Rough figures, taken from calculations and perturbed at random

- HfO2 [Pca21], Si on Hf's site: approximate HSE06 0/-1 charge-state transition energy above the VBM 4.96 eV